Estimates, from a fitted model

# ML-estimated unit-cell parameter c [Å]; ML-estimated formation enthalpy [eV/atom]; ML-estimated volume modulus [GPa]; ML-estimated Debye temperature [K]
Nb3ZnSe6 [P6_322]: 12.92 -1.0 78 257
ZrAgGeAs [P4/nmm]: 9.39 -0.62 113 338
K2Mg2H6C6S6O3 [P63cm]: 9.82 -0.66 14.0 238
Co2Pt(OF)2 [I4/mmm]: 11.58 -1.4 164 358
SrCa2GaO4F [I4/mcm]: 10.88 -3.2 107 480
MnH4C2 [I4_1/acd]: 9.19 -0.08 26.9 411
Nb2CoSi [P6_3/mmc]: 6.89 -0.52 206 433
GdYO3 [P6_3cm]: 9.57 -3.9 141 427
Mg3Zr10Nd16 [P-62m]: 9.54 -0.08 48.5 194
Y2Rh12Ge7 [P-6]: 3.792 -0.72 185 347
Ag9Ga3P8O29 [P-3c1]: 12.51 -1.9 74 326
Nb5GaSn1.85In0.15 [I4/mcm]: 5.64 -0.29 159 338
Mn6ErSi6 [P6/mmm]: 8.03 -0.43 163 635
Hf6Pd1.2Al5.8 [R-3m]: 11.52 -0.56 132 335
Sr2SnGe2 [P4/mbm]: 4.755 -0.61 43.1 231
CoTa1.55Nb0.45S6 [P4_2/mnm]: 8.29 -1.0 49.6 266